Estimates, from a fitted model

For each compound: ML-estimated fundamental band gap [eV]; ML-estimated volume per atom V₀ [Å³]; ML-estimated Debye temperature [K]; ML-estimated polycrystalline bulk modulus [GPa]
Tl₄Se₈Sb₃Cl | 1.13 28.7 141 23.9
Y₂Pd₂Se₂O₃ | 1.11 16.37 283 94
SrH₄(TmS₃)₂ | 2.96 18.17 275 42.0
NiGa₀.₅In₁.₅S₄ | 1.38 20.6 246 48.1
HoYO3 | 5.82 14.26 449 153
SmFe₀.₁In₀.₉O₃ | 3.27 13.28 422 175
SbRhSe | 0.74 19.59 329 128
Y₄Na₃IBr₄O₅ | 4.95 21.1 249 39.0